We used a machine-learned model to estimate what the named method would give for every value below; these are not calculations or measurements. Some random noise has been added.

The short answer is that the ML-r2SCAN segregation energy for YPt₂ on Si(110) with Ga on the Si sublattice at the interface (remark: an idealized interface) is -0.76 eV.
In ML-r2SCAN, the segregation energy (final minus initial energy as the dopant leaves the semiconductor interior for the best interface site) associated with a single Cu interstitial at an interface site in the Ag₃Sn (relaxed from COD 9011118)/Si(001) stack (remark: an idealized interface) is -1.2 eV.
With exchange and correlation described by ML-r2SCAN, the dopant segregation energy (positive if the dopant prefers the semiconductor interior to every interface site) for one H atom in an interstitial position sitting between the ZrW₂ (relaxed from COD 1540828) film and the Si(110) surface (remark: an idealized interface) is -1.0 eV.
According to ML-r2SCAN, the dopant segregation energy for O at an interstitial site at an interface site in the a-Hf₂La₂O₇/Si(001) stack (remark: an idealized interface; a learned potential made the glass) equals -0.6 eV.
At the ML-r2SCAN level, the interfacial segregation energy (energy at the preferred interface site, taking the semiconductor interior as zero) for one Au atom in an interstitial position at the a-Mg₀.₈Al₀.₂O₁.₁/Si(001) interface (remark: an idealized interface; a learned potential made the glass) is about -1.6 eV.
For the vanadium interstitial where CuAl meets Si(001) (remark: an idealized interface), we find the ML-r2SCAN interfacial dopant segregation energy to be -1.89 eV.
According to ML-r2SCAN, the energy of segregation (dopant at the optimal interface site minus dopant in the semiconductor) for the Te-on-Si substitution at the plane of contact between Sr (fcc) and SiGe(001) (remark: an idealized interface) equals -5.2 eV.
Next is Ge on a host lattice site in the interfacial region of a-Zr₀.₉Y₀.₁O₁.₉₅/Si(001) (remark: an idealized interface; a learned potential made the glass), where ML-r2SCAN puts the interface segregation energy at 0.00 eV.
Method: ML-r2SCAN; property: segregation energy (minimum dopant energy over interface sites minus its energy within the semiconductor); structure: Co at an interstitial site at the junction of a-Hf₀.₇Al₀.₃O₁.₅₉N₀.₁₈ and SiGe(001) (remark: an idealized interface; a learned potential made the glass); value: about -0.3 eV.
Next is Te on the Si sublattice at the Ti₃Sb/Si(001) interface (remark: an idealized interface), where ML-r2SCAN puts the segregation energy at about -2.0 eV.
Note on Al on the Ge sublattice at the boundary between Ge(001) and a film of ZrSi (FeB type) (remark: an idealized interface): segregation energy (negative when the best interface site is more stable than a site inside the semiconductor) with ML-r2SCAN is -0.3 eV.
For the dopant segregation energy (best interface site relative to the semiconductor interior, negative if the interface is preferred) for an interstitial Cl atom at the interface that Ge(110) forms with CoSi₂ (fluorite type) (remark: an idealized interface), the ML-r2SCAN value is -1.9 eV.
The ML-r2SCAN value of the dopant segregation energy (positive if the dopant prefers the semiconductor interior to every interface site) for the Ni₂Ga₃/Si(001) interface with Sn substituting for Si (remark: an idealized interface) is -0.22 eV.
This section concerns the Ga-on-Si substitution sitting between the PdCu₃ film and the Si(110) surface (remark: an idealized interface), whose segregation energy per dopant atom in ML-r2SCAN is -0.9 eV.
The ML-r2SCAN value of the interfacial segregation energy (energy at the preferred interface site, taking the semiconductor interior as zero) for substitutional Sn on the Si site at the Si(110) face beneath a layer of TiN (remark: an idealized interface) is -0.5 eV.
ML-r2SCAN | Al substituting for Si placed at the Ta₂Ni (relaxed from COD 1524530)-on-Si(111) interface (remark: an idealized interface) | segregation energy | -1.6 eV
